To the reader: each result here is what a machine-learned model estimates the named functional would give, not a calculation or measurement. Some random noise has been added.

The estimated r2SCAN number for the relaxed interfacial work of separation of a layer of Pt(111) on a substrate of IrO2(110) (rutile structure) with F at an areal density of 5.0 nm^-2 sandwiched between them (remark: not checked against measurements) is about 0.8 J/m2.
The estimated r2SCAN+rVV10 number for the relaxed work of separation (cost per unit area of detaching the film, with the impurity on the more favourable face) of MoO2(100) (tugarinovite structure) coated with Ru(0001), with 1.3e15 atoms/cm² of Al at the boundary (remark: this method has passed no lab check, and failed one on pairs that react) is 2.5 J/m2.
Estimated r2SCAN puts the relaxed separation energy per unit area for Pb(001) in contact with Ta-ended TaB2(0001) (aluminium diboride structure) across an interface containing Mn impurities at 9.1e14 cm⁻² (remark: not checked against measurements) at about 2.3 J/m2.
This section concerns a film of Cu(001) on ZrN(001) (rock salt structure) with 8.4 atoms of H per square nanometre at the interface (remark: this method has passed no lab check, and failed one on pairs that react), whose work of separation (relaxed separated slabs minus the joined interface, per unit area, with the impurity on its preferred side) in estimated r2SCAN+rVV10 is 1.90 J/m².
The estimated r2SCAN+rVV10 result for the work of separation after relaxation of In(101) bonded to TiSi-ended Mn5Si3-type Ti5Si3(10-11) with 9.0 atoms of Cl per square nanometre in between (remark: this method has passed no lab check, and failed one on pairs that react) is about 0.61 J/m2.
Going by estimated r2SCAN, the relaxed work of separation (impurity left on the energetically preferred surface) for the In(101)/TiSi2(010) (C54 structure) stack with H at a coverage of 0.33 ML between the layers (remark: not checked against measurements) should be about 1.3 J/m².
With estimated r2SCAN+rVV10, the relaxed separation energy per unit area for a layer of In(101) on a substrate of fluorite-type BaF2(111) with an amount of O equivalent to 1.14 ML sandwiched between them (remark: this method failed a lab check: a work of adhesion's change between two substrates) is 0.79 J/m².
If estimated r2SCAN+rVV10 is used for the Os(0001)/B-ended NbB2(0001) (aluminium diboride structure) interface after the addition of 6.9 atoms/nm² of N (remark: this method has passed no lab check, and failed one on pairs that react), the resulting relaxed work of separation is 2.4 J/m².
Within estimated r2SCAN+rVV10, the work of separation for Bi(0001) bonded to Ta-ended aluminium diboride-type TaB2(0001) with C at a coverage of 1 ML in between (remark: this method has passed no lab check, and failed one on pairs that react) comes to about 1.2 J/m2.
In the estimated r2SCAN description of Bi(0001)/fluorite-type CoSi2(110) with N at 0.71 monolayer coverage between film and substrate (remark: not checked against measurements), the interfacial work of separation is 0.5 J/m2.
The estimated r2SCAN+rVV10 functional places the work of adhesion (energy per area to part the interface into relaxed surfaces, leaving the impurity where the energy is lower) for CuPd(110) on rock salt-type VN(001) with a sheet density of 6.6e14 Al atoms per cm² between them (remark: this method has passed no lab check, and failed one on pairs that react) at 2.1 J/m².
Within estimated r2SCAN, the work of adhesion (energy per area to part the interface into relaxed surfaces, leaving the impurity where the energy is lower) for Pt(001) on Pd2Si(11-21) (Fe2P structure) with 2/3 ML of B between them (remark: not checked against measurements) comes to 2.06 J/m2.
For the separation energy per unit area (after relaxation, impurity kept on the side that minimizes the energy) for Sb(0001) on B-type pentoxide-type Ta2O5(100) with 4.7 atoms/nm² of C trapped beneath the film (remark: not checked against measurements), the estimated r2SCAN value is 0.3 J/m2.
The estimated r2SCAN+rVV10 functional places the interfacial work of separation (both surfaces relaxed, impurity retained by the one that binds it more strongly) for the interface between Pb(111) and CaMoO4(112) (scheelite structure) containing a sheet density of 1.2e15 C atoms per cm² (remark: this method failed a lab check: a work of adhesion's change between two substrates) at about 0.35 J/m2.
Estimated r2SCAN+rVV10 predicts the relaxed work of adhesion for CuPd(110) on Hf-ended orthorhombic perovskite-type SrHfO3(101) with 0.40 ML of F between them (remark: this method failed a lab check: a work of adhesion's change between two substrates) to be about 1.24 J/m².
